Surrogate-model predictions

crystal & theory & remark & separation work [J m-2] \\
\hline
Ge2ON2(100) with a NiSb(10-10) overlayer & ML-r2SCAN+rVV10 & this method failed a lab check: work of separation & 1.7 \\
K(100) with a Cr(100) overlayer & ML-r2SCAN+rVV10 & - & 0.6 \\
Pm-3m Ni3Ge(100) on Pm-3m TbMg(100) & ML-r2SCAN+rVV10 & - & 4 \\
I41/amd YSi2(001) on Pm-3m KZnF3(100) & ML-r2SCAN+rVV10 & this method failed a lab check: work of separation & 0.8 \\